Approximate values: calculated results with some random noise added.

The predicted top of the highest hop in which the guest moves for V(Si)-mediated As(Si) diffusion in elemental silicon (Fd-3m, diamond-cubic, -1 charge state, unpaired electrons: 2) (remark: If the spin changes on the way, to 0 unpaired electrons, the barrier in r2SCAN could be as low as 1.15 eV; If the spin changes on the way, to 0 unpaired electrons, the barrier in HSE06 could be as low as 1.19 eV), using approximate hybrid DFT (HSE06), is 0.58 eV.
With approximate r²SCAN with HSE06 band edges, the hole barrier for the diamond(111)/ScIr interface (remark: this method failed its lab check) is 1.29 eV.
The value we adopt for the approximate DFT (r2SCAN) segregation energy (from the interior of Si0.75Ge0.25) of Be incorporated on Ge or Si sites at the boundary between the Si0.75Ge0.25 layer and the underlying Si(110) (impurity sheet density 0.6×10¹⁴ cm⁻²) (remark: the alloy is an ordered stand-in) is 0.0 eV.
Going by approximate LDA (Quantum ESPRESSO, on a learned potential's structure), the segregation energy per defect for a (10-11) grain boundary in Ru with B in hole 1 and B in hole 3 should be about -1.3 eV.
The approximate hybrid DFT (HSE06) prediction for the binding energy (positive if they attract) (between neutral defects) of B(Si)-F(O) in sinoite (disilicon dinitride oxide) (remark: the host may rearrange around F_O(0)) is 6.35 eV.
Estimated segregation energy (from the interior of InP) for Mg in place of Ga or In at the interface of In0.5Ga0.5As on InP(001) (1.43×10¹⁴ per cm²) (approximate hybrid DFT (HSE06)): about -0.1 eV.
Evaluating the migration barrier (in all three dimensions) for Cr migration by the vacancy mechanism in TiC (Fm-3m, rock-salt, on Ti's site, paired with a vacancy of Ti) (remark: The search reached its limit of time before it had tried every likely hop, so a lower path is likelier than usual; The C atoms round a vacancy of Ti can bond to each other in many ways, of which a search meets only some) with approximate DFT (r2SCAN) gives 6.4 eV.
For the transition level above valence band (+1/-1) of Ge(Si)-H(i) in quartz (silicon dioxide) (P3_221), approximate DFT (r2SCAN) yields 4.03 eV.
What does approximate hybrid DFT (HSE06) give for the transition level above valence band (0/-1) of C(O)-Cl(O) in α-aluminium oxide (R-3c) (remark: C_O–Cl_O(-1) has rearranged away from the named sites)? about 4.6 eV.
The short answer is that the approximate r²SCAN with HSE06 band edges hole barrier for the 6H-SiC(0001)/TiZn3 interface (remark: this method failed its lab check) is 2.37 eV.
For a system consisting of O(i) in monoclinic zirconium oxide, the approximate hybrid DFT (HSE06) transition level above valence band (+2/0) is about 1.4 eV.
Next is orthorhombic ruthenium diarsenide (010) deposited on cubic gallium phosphide (110), where approximate r²SCAN+rVV10 with HSE06 band edges puts the conduction offset (film less substrate) at -1.44 eV.
Here the hole barrier from the lower sheet into the upper for a zirconium nitride bromide/bismuth triiodide van der Waals heterostructure (remark: this method failed a lab check: barrier for holes) is given by approximate r²SCAN+rVV10 with HSE06 band edges as about 0.38 eV.
Entry for C(B) in h-boron nitride (P6_3/mmc): approximate DFT (r2SCAN) transition level above valence band (0/-1) = 4.4 eV.
